According to ML-r2SCAN meta-GGA, the (110) surface of double perovskite Ba₂O₆TaYb has a H adsorption energy (r2SCAN) of -0.7 eV.
According to an ML model of a learned potential, amorphous Si23Sb21Te39Se17 has a ρ_mass of 4.5 g/cm³.
According to ML-r2SCAN+rVV10, P63/mmc MoSe2(0001) on P42/nmc HgI2(001) (remark: this method failed a lab check) has a work of separation W_sep of 0.2 J/m2.
According to ML-r2SCAN meta-GGA, the (201) surface of Ca3In2Si3 [Pnma] has a surface formation energy of 0.8 J/m2.
At the ML-r2SCAN meta-GGA level, AuCaTl₅ [P4/mmm] shows a ΔH_f of -0.2 eV per atom.
At the ML-r2SCAN meta-GGA level, Ta6AuC5 [P63/mmc] shows a compression modulus of 290 GPa.
At the ML-r2SCAN meta-GGA level, a neutral sulfur monovacancy in Cu₂GeHgS₄ [Pmn2₁] (S-rich regime) shows a formation energy of 1.6 eV.
According to ML-r2SCAN+rVV10, a bilayer of NbS₂Br₂ (remark: this method failed a lab check) has an ideal work of separation of 0.22 J/m2.